Estimates, from a fitted model

compound | ML-estimated elastic constant C13 [gigapascals]
Zr0.97Sc0.03Al3 is 51
Ge2V is 58
Ir6S16Se is 66
niobium diphosphide (NbP2) is 95
C2CoMgO6 is 69
Ca3Sm is 17.9
Mn0.02Cr1.98O3 is 173
NiH2 is 116
GaB is 53
CuFI (space group No. 129) is 19.4
zinc metagermanate (ZnGeO3) is 102
Eu0.15Er0.85 is 23.0
AlPSe4 is 18.4
V0.96Ge0.04Se2 is 18.1
F2 is 2.73
Cr5B0.6Be2.4 (space group I4/mcm) is 95
Ba3CeSe9Ti2 is 33.3
strontium diboride (SrB2) is 26.8
In2Sn4Te7 is 10.2
caesium ozonide (CsO3) is 7.1
O5SiZn3 (space group No. 129) is 99
AlN0.99O0.01 is 108
Co0.4Nb0.6O4Sr2 is 71
Mg3XeCl3F5 is 18.4
W0.6Sb0.4O3 is 54
TiRuO4 is 179
As4S25Ta6 is 12.2
Gd2I9Rb3 is 8.3